Sr6Mg5Ir5 [I4_1/amd, #141] | ML-r²SCAN | imaginary dielectric function ε2 (interband only) at 3 eV 10.5